Estimates for ideal, clean interfaces

Within estimated r2SCAN+rVV10, B20 PdGa(111) deposited on orthorhombic K$_2$PtS$_2$(011) (remark: this method failed a lab check: work of separation) is found to have a separation work of 0.9 J/m².
Within estimated r2SCAN+rVV10, Sr(001) deposited on CoO-ended delafossite-structured PtCoO$_2$(01$\bar{1}$1) (remark: this method has passed no lab check, and failed one on pairs that react) is found to have an ideal work of separation (W$_{sep}$) of 2.5 J/m².
Within estimated r2SCAN+rVV10, anti-ThCr2Si2-type Gd$_2$BiO$_2$(103) deposited on CsCl-type PrCd(110) is found to have a separation work of 1.6 J/m².
P63/mmc Ru(10-11) on Fm-3m LaMg3(111) was studied in estimated r2SCAN+rVV10, where its separation work equals 3.6 J/m².
Fm-3m HoS(100) on C2/m Y2Si2O7(110) was studied in estimated r2SCAN+rVV10 (remark: this method failed a lab check: work of separation), where its separation work equals 1.2 J/m².
Within estimated r2SCAN+rVV10, tetragonal NbPd$_3$(001) deposited on cubic TiN(100) is found to have a separation work of 2.4 J/m².
Within estimated r2SCAN+rVV10, fcc Pb(111) deposited on antiperovskite Ti$_3$InN(100) is found to have a separation work of 1.9 J/m².
rhombohedral Ba$_2$PCl(0001) deposited on orthorhombic CaCl$_2$(100) was studied in estimated r2SCAN+rVV10, where its separation work equals 0.4 J/m².
orthorhombic W$_2$C(010) deposited on cubic PdCu$_3$(110) was studied in estimated r2SCAN+rVV10, where its separation work equals 3.8 J/m².
Within estimated r2SCAN+rVV10, L12 ThRh$_3$(100) deposited on cubic Cu$_3$Au(110) is found to have a separation work of 3.7 J/m².
Within estimated r2SCAN+rVV10, R-3 ZnTiO3(0001) on R-3 CaPdF6(11-20) is found to have a separation work of 0.8 J/m².
Within estimated r2SCAN+rVV10, orthorhombic Ir$_2$Si(100) deposited on rhombohedral LaCuO$_2$(01$\bar{1}$2) (remark: this method failed a lab check: work of separation) is found to have a separation work of 1.8 J/m².